# Approximate values from a learned model for possibly hypothetical materials (not first-principles results)

1. Si$_{0.54}$La$_{0.46}$O$_{x}$ glass: ML-r2SCAN meta-GGA (remark: a learned potential made the glass) static dielectric constant 13.0
2. amorphous Ga47Nb37Al16 oxide: ML-r2SCAN meta-GGA (remark: a learned potential made the glass) static dielectric constant 13.6
3. Zn$_{0.44}$Ga$_{0.31}$Sn$_{0.14}$Ge$_{0.11}$O$_{x}$ glass: ML-r2SCAN meta-GGA (remark: a learned potential made the glass) static dielectric constant 12.4
4. Si-Al-O-N glass (cation ratio Si:Al = 61:39, N/(N+O) = 0.25): ML-r2SCAN meta-GGA (remark: a learned potential made the glass) static dielectric constant 6.64
5. Ta$_{0.36}$Al$_{0.32}$La$_{0.24}$Si$_{0.08}$O$_{x}$ glass: ML-r2SCAN meta-GGA (remark: a learned potential made the glass) static dielectric constant 15.3
6. Zr$_{0.41}$La$_{0.28}$Si$_{0.16}$B$_{0.15}$O$_{x}$ glass: ML-r2SCAN meta-GGA (remark: a learned potential made the glass) static dielectric constant 17.6
7. Ti$_{0.55}$Sr$_{0.45}$O$_{x}$ glass: ML-r2SCAN meta-GGA (remark: a learned potential made the glass) static dielectric constant 17.1
8. amorphous Nb70Zr19Al11 oxide: ML-r2SCAN meta-GGA (remark: a learned potential made the glass) static dielectric constant 20.9
9. Ge–Te–S glass (21 at.% Ge, 37 at.% Te and 42 at.% S): ML-r2SCAN meta-GGA (remark: a learned potential made the glass) static dielectric constant 12.6
10. silicon-boron-nitrogen glass (44 at.% Si, 34 at.% B and 22 at.% N, 2.168 g/cc): ML-r2SCAN meta-GGA (remark: a learned potential made the glass) static dielectric constant 14.8
11. Si$_{0.55}$W$_{0.33}$P$_{0.12}$O$_{x}$ glass: ML-r2SCAN meta-GGA (remark: a learned potential made the glass) static dielectric constant 5.72
12. B$_{0.365}$C$_{0.206}$N$_{0.429}$:H glass (37 at.% H, 1.810 g/cc): ML-r2SCAN meta-GGA (remark: a learned potential made the glass) static dielectric constant 4.87
13. amorphous Si49H42O9 at 1.826 g/cm³: ML-r2SCAN meta-GGA (remark: a learned potential made the glass) static dielectric constant 7.35
14. amorphous Fe38Se33B29 oxynitride with 29% N: ML-r2SCAN meta-GGA (remark: a learned potential made the glass) static dielectric constant 10.5
15. Ge–Te–Se–S glass (20 at.% Ge, 6 at.% Te, 61 at.% Se and 13 at.% S): ML-r2SCAN meta-GGA (remark: a learned potential made the glass) static dielectric constant 8.1
16. Lu$_{0.5}$Hf$_{0.5}$O$_{x}$ glass: ML-r2SCAN meta-GGA (remark: a learned potential made the glass) static dielectric constant 17.0
17. Al$_{0.63}$Si$_{0.19}$Lu$_{0.18}$O$_{x}$ glass: ML-r2SCAN meta-GGA (remark: a learned potential made the glass) static dielectric constant 8.6
18. amorphous Ta67Si33 oxynitride with 10% N: ML-r2SCAN meta-GGA (remark: a learned potential made the glass) static dielectric constant 12.7
19. amorphous Al71Ta29 oxide: ML-r2SCAN meta-GGA (remark: a learned potential made the glass) static dielectric constant 11.2
20. Zr–Ge–Te–Se glass (21 at.% Zr, 57 at.% Ge, 11 at.% Te and 11 at.% Se): ML-r2SCAN meta-GGA (remark: a learned potential made the glass) static dielectric constant 23.3
21. In–K–Sb–Se glass (26 at.% In, 6 at.% K, 30 at.% Sb and 38 at.% Se): ML-r2SCAN meta-GGA (remark: a learned potential made the glass) static dielectric constant 30.5
22. amorphous Hf60Y16P15Ni9 oxide: ML-r2SCAN meta-GGA (remark: a learned potential made the glass) static dielectric constant 15.5
23. Li-Al-Sn-O-N glass (cation ratio Li:Al:Sn = 42:31:27, N/(N+O) = 0.39): ML-r2SCAN meta-GGA (remark: a learned potential made the glass) static dielectric constant 12.2
24. amorphous Ti54Y46 oxynitride with 45% N: ML-r2SCAN meta-GGA (remark: a learned potential made the glass) static dielectric constant 26.4